Estimated by a model fitted to DFT

The B–W complex (BHf–WHf) in m-hafnium dioxide was studied in ML-predicted DFT-HSE06 (remark: shallow levels aren't counted), where its (3+/2+) defect level above the top of the valence band equals 0.23 eV.
Within estimated DFT-HSE06, the Ba–F complex (BaZr–FO) in monoclinic zirconium oxide (P21/c) is found to have a complex binding energy for neutral pair from neutral constituents (positive = bound) of 4.1 eV.
Within ML-estimated DFT-HSE06, Mn diffusing interstitially in zircon-type hafnium orthosilicate (q = +4) is found to have a migration barrier of 0.93 eV.
Within estimated DFT-HSE06, the Sb–Cr complex (Sb_In–Cr_i) in bixbyite indium sesquioxide (Ia-3) is found to have a complex binding energy for Sb_In^{2+} + Cr_i^{+} → (Sb_In-Cr_i)^{3+} (positive = bound) of -0.72 eV.
As on Al's site next to S on N's site in wurtzite AlN (P63mc) was studied in ML-DFT-HSE06, where its complex binding energy for As_Al^{2-} + S_N^{+} → (As_Al-S_N)^{-} (positive = bound) equals 2.17 eV.
Within ML-predicted DFT-HSE06, the vacancy–Cu complex (V_Si–Cu_i) in elemental silicon-I is found to have a complex binding energy for V_Si^{0} + Cu_i^{+} → (V_Si-Cu_i)^{+} (positive = bound) of 1.22 eV.
Si on Ge's site next to interstitial Cu in diamond-cubic Ge (Fd-3m) was studied in surrogate DFT-HSE06, where its complex binding energy for neutral pair from neutral constituents (positive = bound) equals 0.04 eV.
Within surrogate DFT-HSE06, the Be–O complex (Be_Ga–O_i) in monoclinic gallia is found to have a complex binding energy for Be_Ga^{+} + O_i^{+} → (Be_Ga-O_i)^{2+} (positive = bound) of 1.12 eV.
Within estimated DFT-r2SCAN, Ni diffusing interstitially in bulk 2H-molybdenum(IV) sulfide (q = +2) is found to have a migration barrier of 1.05 eV.
Within ML-DFT-HSE06, the Fe–Mg complex (FeGa–MgIn) in CuAu-type In0.5Ga0.5As (an ordered alloy) is found to have a complex binding energy for Fe_Ga^{0} + Mg_In^{-} → (Fe_Ga-Mg_In)^{-} (positive = bound) of 0.02 eV.
Within ML-predicted DFT-r2SCAN, Ti migration by the interstitial mechanism in Y2O3 (Ia-3) (bixbyite, charge +3) is found to have a migration barrier of 1.93 eV.
Be on W's site next to interstitial Li in 2H-WS2 (P63/mmc) was studied in estimated DFT-HSE06 (remark: shallow levels aren't counted), where its (−/2−) defect level below the bottom of the conduction band equals 0.83 eV.
Within ML-predicted DFT-HSE06, Zr on Si's site next to a vacancy of Si in Si2N2O (Cmc21) (remark: shallow levels aren't counted) is found to have a (3−/4−) defect level above the top of the valence band of 4.41 eV.
In on Sc's site next to Na on Sc's site in bixbyite Sc2O3 was studied in ML-estimated DFT-HSE06, where its complex binding energy for In_Sc^{0} + Na_Sc^{0} → (In_Sc-Na_Sc)^{0} (positive = bound) equals 0.2 eV.
The O–W complex (OC–WC) in 4H-carborundum was studied in surrogate DFT-HSE06 (remark: shallow levels aren't counted), where its (2+/+) defect level above the top of the valence band equals 1.83 eV.
The Y–Be complex (Y_Zr–Be_i) in zircon-type ZrSiO4 was studied in ML-DFT-HSE06, where its complex binding energy for Y_Zr^{-} + Be_i^{0} → (Y_Zr-Be_i)^{-} (positive = bound) equals 0.22 eV.
Within ML-DFT-r2SCAN, C diffusing interstitially in rutile germanium oxide (q = +4) is found to have a migration barrier of 1.33 eV.
Within ML-estimated DFT-HSE06, the Mg–Cr complex (Mg_Al–Cr_i) in theta-aluminium oxide (C2/m) is found to have a complex binding energy for E_F = E_v + E_g/2 (positive = bound) of 0.82 eV.
The Zr–Ni complex (Zr_B–Ni_i) in c-boron nitride was studied in surrogate DFT-HSE06, where its complex binding energy for neutral pair from neutral constituents (positive = bound) equals 1.64 eV.
Within ML-predicted DFT-r2SCAN, migration of the Li_Ga–V_Ga pair in wurtzite gallium(III) nitride (q = -5) is found to have a migration barrier of 1.98 eV.
The Mg–Nb complex (MgB–NbB) in zincblende boron monoarsenide was studied in surrogate DFT-HSE06, where its complex binding energy for Mg_B^{-} + Nb_B^{0} → (Mg_B-Nb_B)^{-} (positive = bound) equals 0.12 eV.
The Sb–Ge complex (Sb_Ge–Ge_i) in zincblende Si0.5Ge0.5 (an ordered alloy) was studied in ML-estimated DFT-HSE06 (remark: shallow levels aren't counted), where its donor ionization energy (+/0) equals 0.07 eV.
Within surrogate DFT-HSE06, the Ba–Sn complex (BaGa–SnGa) in zincblende gallium(III) arsenide is found to have a complex binding energy for neutral pair from neutral constituents (positive = bound) of 1.31 eV.
Within ML-estimated DFT-HSE06, a complex of interstitial Na and interstitial vanadium in hexagonal lanthanum(III) oxide (remark: shallow levels aren't counted) is found to have a (2+/+) defect level below the bottom of the conduction band of 1.35 eV.